Estimates, from a fitted model

# ML-estimated volume per atom [Å³]; ML-estimated characteristic Debye temperature [kelvin]; ML-estimated total thermal conductivity [W/(cm K)]; ML-estimated formation enthalpy [eV/atom]
EuSi2Ru3 16.2 348 0.133 -0.62
NaC4OF9 12.6 214 0.0123 -1.70
BaV4CoP2O17 12.9 421 0.0192 -2.47
K2Ca2P3Cl3O12 15.6 367 0.0172 -2.48
Y5Cd2Sb5O 26 235 0.0146 -1.31
Mn4Ga11 15.2 352 0.147 -0.16
Ba14C4Cu2N7 (P2/m) 26 187 0.0106 -0.60
Al5SbC3 13.9 563 0.094 -0.25
Rb2TcI6 (P21/c) 40 107 0.0057 -0.90
Na2AgNbS4 25 193 0.0104 -1.00
Zr3Zn3AgF20 13.8 313 0.0173 -3.26
Ag2HBrO 16.9 150 0.0058 -0.54
Na2Mn2O12S3 12.4 427 0.0203 -1.93
CsP 35 144 0.0090 -0.55
Ta9Fe2Ge9 15.8 358 0.0499 -0.35
LiDyP2H2CO7 11.2 412 0.0169 -2.30
Cu0.6Hg0.4H2C4S2N2 15.1 211 0.0203 0.17
HfInPt2 17.5 198 0.151 -0.92
NaSm2RuS6 21 277 0.0123 -1.54
Te10Bi6Au 33 144 0.0080 -0.18
LuTi6P2H2I4O4 19.0 240 0.0204 -1.82
LiLaO2 13.4 406 0.0291 -3.13
PSeSF11 15.2 173 0.0088 -2.04
NdP2Pd6 15.8 243 0.183 -0.79